monoclinic AgCuGeS3 [Cc, #9], evaluated at temperature T = 300 K; ML-r²SCAN; isotopically pure lattice thermal conductivity 1.24 W/m-K
orthorhombic Cs2PdIrO4 [Amm2, #38]; ML-r²SCAN; isotopically pure average lattice thermal conductivity at room temperature (r2SCAN, BTE) 2.37 W/m-K